Estimated by a model fitted to DFT

estimated HSE gives Al on C's site next to interstitial Cu in C (Fd-3m) a complex binding energy (isolated defects minus complex) for EF at the CBM of -0.1 eV.
ML-predicted r²SCAN gives interstitial I diffusion in zircon-type HfSiO4 (charge state +1) a migration barrier of 0.33 eV.
surrogate HSE gives C on Si's site next to Sn on Si's site in beta-Si3N4 (P63/m) a complex binding energy (isolated defects minus complex) for C_Si× + Sn_Si× -> (C_Si-Sn_Si)× of 0.45 eV.
estimated HSE predicts that Al on Mo's site next to F on S's site in 2H-MoS2 (P63/mmc) (remark: shallow levels aren't counted) has an ε(-/2-) − Ev of 0.68 eV.
ML-predicted HSE predicts that the N_i–In_Al center in cubic AlAs has a complex binding energy (isolated defects minus complex) for neutral defects of 0.09 eV.
ML-estimated HSE gives the Te_O–Al_Sn center in cassiterite (SnO2) (remark: shallow levels aren't counted) an ε(3+/+) − Ev of 1.22 eV.
ML-predicted HSE gives Cd on Ga's site next to Na on Ga's site in zinc-blende GaP (F-43m) (remark: shallow levels aren't counted) an ε(2-/3-) − Ev of 1.09 eV.
surrogate HSE predicts that the Li_i–Nb_Zn center in wurtzite ZnO (P63mc) has a complex binding energy (isolated defects minus complex) for Nb_Zn• + Li_i• -> (Nb_Zn-Li_i)•• of -0.47 eV.